{"formula": "FeTe2", "sg": "Pnnm", "case": "Sb incorporated on the Te sublattice (Sb_Te)", "xc": "ML-r²SCAN with HSE06 band edges", "remark": "further charges may be stable", "(+/0) charge transition level above the VBM [eV]": 0.13}